Estimated by a model fitted to DFT

hexagonal Si3N4(10-10) on a KPrS2(0001) substrate by ML-r2SCAN+rVV10 => ideal work of separation 0.99 J m⁻²
Bi2O2Se(101) on a Bi2O2Te(101) substrate by ML-r2SCAN+rVV10 => ideal work of separation 1.25 J m⁻²
TmAu(100) on a BaHBr(001) substrate by ML-r2SCAN+rVV10 (remark: this method failed a lab check: work of separation) => ideal work of separation 0.62 J m⁻²
TaP(101) on a SrSe(100) substrate by ML-r2SCAN+rVV10 (remark: this method failed a lab check: work of separation) => ideal work of separation 0.79 J m⁻²
BaNb4O6(001) on an Er2O2Se(01-11) substrate by ML-r2SCAN+rVV10 (remark: this method failed a lab check: work of separation) => ideal work of separation 1.06 J m⁻²
ferroelectric orthorhombic ZrO2(110) on a Dy2O3(110) substrate by ML-r2SCAN+rVV10 => ideal work of separation 3.16 J m⁻²
Fm-3m NaI(110) on F-43m GaN(110) by ML-r2SCAN+rVV10 => ideal work of separation 0.67 J m⁻²
Nb3Ge(111) on a Re(0001) substrate by ML-r2SCAN+rVV10 => ideal work of separation 4.2 J m⁻²
HoTl(100) on a monoclinic Ga2O3(100) substrate by ML-r2SCAN+rVV10 (remark: this method failed a lab check: work of separation) => ideal work of separation 2.12 J m⁻²
C2/m Ni3Sn4(001) on F-43m NbRuSb(100) by ML-r2SCAN+rVV10 (remark: this method failed a lab check: work of separation) => ideal work of separation 2.31 J m⁻²
P63/mmc Ti2GaN(0001) on Fddd RuAl2(001) by ML-r2SCAN+rVV10 (remark: this method failed a lab check: work of separation) => ideal work of separation 4.38 J m⁻²
PbBr2(001) on an In6WO12(11-20) substrate by ML-r2SCAN+rVV10 => ideal work of separation 0.71 J m⁻²
P6/mmm YCu5(10-10) on Immm Nb3B4(001) by ML-r2SCAN+rVV10 => ideal work of separation 3.74 J m⁻²
ScB12(110) on a CdP2(110) substrate by ML-r2SCAN+rVV10 (remark: this method failed a lab check: work of separation) => ideal work of separation 1.96 J m⁻²
PdSi(111) on a Ho(10-11) substrate by ML-r2SCAN+rVV10 => ideal work of separation 3.59 J m⁻²
Zr5Ge3(10-10) on a MgAl2O4(110) substrate by ML-r2SCAN+rVV10 (remark: this method failed a lab check: work of separation) => ideal work of separation 2.53 J m⁻²
Fm-3m Rh(100) on Pm-3m TbZn(111) by ML-r2SCAN+rVV10 => ideal work of separation 4.53 J m⁻²
WN(10-10) on a TaB(010) substrate by ML-r2SCAN+rVV10 => ideal work of separation 4.13 J m⁻²
Ni(001) on NbC(001) (rock salt structure) by ML-r2SCAN+rVV10 (remark: this method has passed no lab check, and failed one on pairs that react) => ideal work of separation 3.39 J m⁻²
ScS(100) on a CaHI(001) substrate by ML-r2SCAN+rVV10 (remark: this method failed a lab check: work of separation) => ideal work of separation 0.23 J m⁻²
P63/mmc VP(10-10) on I4/mmm Ba2ZrS4(001) by ML-r2SCAN+rVV10 (remark: this method failed a lab check: work of separation) => ideal work of separation 0.54 J m⁻²
Co2FeAl(110) on a WC(10-11) substrate by ML-r2SCAN+rVV10 => ideal work of separation 4.18 J m⁻²
P4/mmm MnPt(001) on P63mc BeO(10-10) by ML-r2SCAN+rVV10 (remark: this method failed a lab check: work of separation) => ideal work of separation 1.36 J m⁻²
I4/mmm TiAl3(001) on Fm-3m Pb(110) by ML-r2SCAN+rVV10 => ideal work of separation 1.74 J m⁻²
HfB2(10-11) on a Ba2PbO4(001) substrate by ML-r2SCAN+rVV10 (remark: this method failed a lab check: work of separation) => ideal work of separation 1.83 J m⁻²
CuAu(101) on SrF2(111) (fluorite structure) by ML-r2SCAN+rVV10 (remark: this method failed a lab check: a work of adhesion's change between two substrates) => ideal work of separation 0.46 J m⁻²
TiB2(0001) on a Ho(0001) substrate by ML-r2SCAN+rVV10 => ideal work of separation 4.65 J m⁻²
TaS2(0001) on a CuS2(100) substrate by ML-r2SCAN+rVV10 => ideal work of separation 0.35 J m⁻²
P6/mmm LaZn5(10-10) on Fm-3m CdF2(111) by ML-r2SCAN+rVV10 (remark: this method failed a lab check: work of separation) => ideal work of separation 1.86 J m⁻²
Cu(110) on a TbVO4(100) substrate by ML-r2SCAN+rVV10 (remark: this method failed a lab check: work of separation) => ideal work of separation 1.1 J m⁻²
Fm-3m LaSe(100) on P63cm GdInO3(10-10) by ML-r2SCAN+rVV10 (remark: this method failed a lab check: work of separation) => ideal work of separation 1.97 J m⁻²
PdGe(111) on a Pd(100) substrate by ML-r2SCAN+rVV10 => ideal work of separation 3.78 J m⁻²